Output of a DFT surrogate for possibly hypothetical materials:

## AlLa electrode on Al2O3, with 2 interfacial O atoms per nm²
ML-r2SCAN results
remark: a learned potential made the glass
ideal work of separation with unrelaxed surfaces: 2.5 J/m²

## crystalline NbW electrode on HfO2
ML-r2SCAN results
remark: a learned potential made the glass
ideal work of separation with unrelaxed surfaces: 3.0 J/m²

## Al3Cr electrode on Al2O3
ML-r2SCAN results
remark: a learned potential made the glass
ideal work of separation with unrelaxed surfaces: 1.4 J/m²

## crystalline HfLu electrode on ZrO2, with 4.5 interfacial O atoms per nm²
ML-r2SCAN results
remark: a learned potential made the glass
ideal work of separation with unrelaxed surfaces: 4.8 J/m²

## crystalline Mo3Ru on amorphous Al2O3
ML-r2SCAN results
remark: a learned potential made the glass
ideal work of separation with unrelaxed surfaces: 2.3 J/m²

## W3Zr electrode on SiO2
ML-r2SCAN results
remark: a learned potential made the glass
ideal work of separation with unrelaxed surfaces: 2.4 J/m²

## crystalline IrC electrode on HfO2
ML-r2SCAN results
remark: a learned potential made the glass
ideal work of separation with unrelaxed surfaces: 1.9 J/m²

## crystalline MoNb electrode on Al2O3
ML-r2SCAN results
remark: a learned potential made the glass
ideal work of separation with unrelaxed surfaces: 2.5 J/m²

## largely disordered W3Pb electrode on ZrO2
ML-r2SCAN results
remark: a learned potential made the glass
ideal work of separation with unrelaxed surfaces: 1.2 J/m²

## Ag3Ta on amorphous HfSiO4
ML-r2SCAN results
remark: a learned potential made the glass
ideal work of separation with unrelaxed surfaces: 0.4 J/m²

## W3Sn electrode on HfO2
ML-r2SCAN results
remark: a learned potential made the glass
ideal work of separation with unrelaxed surfaces: 0.7 J/m²

## SnSi on amorphous HfO2
ML-r2SCAN results
remark: a learned potential made the glass
ideal work of separation with unrelaxed surfaces: 1.1 J/m²

## RuIr electrode on ZrO2
ML-r2SCAN results
remark: a learned potential made the glass
ideal work of separation with unrelaxed surfaces: 2.2 J/m²

## crystalline Y electrode on ZrO2
ML-r2SCAN results
remark: a learned potential made the glass
ideal work of separation with unrelaxed surfaces: 5.0 J/m²

## Ir3Nb electrode on HfSiO4
ML-r2SCAN results
remark: a learned potential made the glass
ideal work of separation with unrelaxed surfaces: 1.4 J/m²

## AlLa on amorphous Al2O3
ML-r2SCAN results
remark: a learned potential made the glass
ideal work of separation with unrelaxed surfaces: 2.3 J/m²